Surrogate-model predictions for known or invented materials.

ML-r²SCAN+U run on Ni3(AsO4)2 in P21/c, at 300 K finished: lattice thermal conductivity κl in the absence of isotopic disorder = 9.6 W m⁻¹ K⁻¹
ML-r²SCAN+rVV10 run on TaHgO3 in P-1, at 300 K finished: lattice thermal conductivity κl in the absence of isotopic disorder = 2.50 W m⁻¹ K⁻¹
ML-DFT (r2SCAN) run on Li8Cd2Si3H2O13 in P21, at 300 K finished: lattice thermal conductivity κl in the absence of isotopic disorder = 3.4 W m⁻¹ K⁻¹
ML-DFT (r2SCAN) run on Sr2RaF6 in I4/mmm, at 300 K finished: lattice thermal conductivity κl in the absence of isotopic disorder = 4.7 W m⁻¹ K⁻¹
ML-DFT (r2SCAN) run on SnRuSbO6 in P42nm, at 300 K finished: lattice thermal conductivity κl in the absence of isotopic disorder = 33 W m⁻¹ K⁻¹
ML-DFT (r2SCAN) run on TaSiO4 in I41/amd, at 300 K finished: lattice thermal conductivity κl in the absence of isotopic disorder = 22.4 W m⁻¹ K⁻¹
ML-DFT (r2SCAN) run on AlLiCs2As2 in Cmce, temperature: 300 finished: direction-averaged phonon thermal conductivity of the isotopically pure crystal at 300 K from the Boltzmann transport equation with r2SCAN = 1.61 W m⁻¹ K⁻¹
ML-DFT (r2SCAN) run on Rb2Li2SiO4 in P-1, at 300 K finished: lattice thermal conductivity κl in the absence of isotopic disorder = 1.37 W m⁻¹ K⁻¹
ML-r²SCAN+rVV10 run on In7ScGe3Se5 in P2 finished: direction-averaged phonon thermal conductivity of the isotopically pure crystal at 300 K from the Boltzmann transport equation with r2SCAN = 3.10 W m⁻¹ K⁻¹
ML-DFT (r2SCAN) run on RbCsB4SbAsO12 in P-1, at 300 K finished: lattice thermal conductivity κl in the absence of isotopic disorder = 1.12 W m⁻¹ K⁻¹
ML-DFT (r2SCAN) run on MgZnSnO4 in Imma finished: direction-averaged phonon thermal conductivity of the isotopically pure crystal at 300 K from the Boltzmann transport equation with r2SCAN = 21.0 W m⁻¹ K⁻¹
ML-r²SCAN+rVV10 run on Ga7InSe4S4 in P-6m2, at 300 K finished: lattice thermal conductivity κl in the absence of isotopic disorder = 11.9 W m⁻¹ K⁻¹
ML-DFT (r2SCAN) run on Ni4TiHf2Sb4 in I-42m, at 300 K finished: lattice thermal conductivity κl in the absence of isotopic disorder = 8.9 W m⁻¹ K⁻¹
ML-DFT (r2SCAN) run on Sm6Li3SbAs2O18 in P21/c, at 300 K finished: lattice thermal conductivity κl in the absence of isotopic disorder = 2.57 W m⁻¹ K⁻¹
ML-r²SCAN+rVV10 run on ScKS2 in R-3m finished: direction-averaged phonon thermal conductivity of the isotopically pure crystal at 300 K from the Boltzmann transport equation with r2SCAN = 6.1 W m⁻¹ K⁻¹
ML-r²SCAN+rVV10 run on Al3AuTe5 in R3, temperature: 300 finished: direction-averaged phonon thermal conductivity of the isotopically pure crystal at 300 K from the Boltzmann transport equation with r2SCAN = 0.57 W m⁻¹ K⁻¹
ML-DFT (r2SCAN) run on Ga7Al8PO18 in Ima2, at 300 K finished: lattice thermal conductivity κl in the absence of isotopic disorder = 11.5 W m⁻¹ K⁻¹
ML-DFT (r2SCAN) run on ferrous tantalate in P-1, at 300 K finished: lattice thermal conductivity κl in the absence of isotopic disorder = 6.0 W m⁻¹ K⁻¹
ML-DFT (r2SCAN) run on α-gadolinium molybdate, at 300 K finished: lattice thermal conductivity κl in the absence of isotopic disorder = 1.34 W m⁻¹ K⁻¹
ML-r²SCAN+U run on NiSnF6 in R-3, at 300 K finished: lattice thermal conductivity κl in the absence of isotopic disorder = 7.9 W m⁻¹ K⁻¹
ML-DFT (r2SCAN) run on Sn4O7S in P1 finished: direction-averaged phonon thermal conductivity of the isotopically pure crystal at 300 K from the Boltzmann transport equation with r2SCAN = 2.11 W m⁻¹ K⁻¹
ML-DFT (r2SCAN) run on Li2ThTe2Pb3Se4 in C2/m finished: direction-averaged phonon thermal conductivity of the isotopically pure crystal at 300 K from the Boltzmann transport equation with r2SCAN = 0.77 W m⁻¹ K⁻¹
ML-DFT (r2SCAN) run on lanthanum tungsten nitride in Ama2, temperature: 300 finished: direction-averaged phonon thermal conductivity of the isotopically pure crystal at 300 K from the Boltzmann transport equation with r2SCAN = 6.0 W m⁻¹ K⁻¹
ML-DFT (r2SCAN) run on FeInAg2S4 in I-4 finished: direction-averaged phonon thermal conductivity of the isotopically pure crystal at 300 K from the Boltzmann transport equation with r2SCAN = 0.94 W m⁻¹ K⁻¹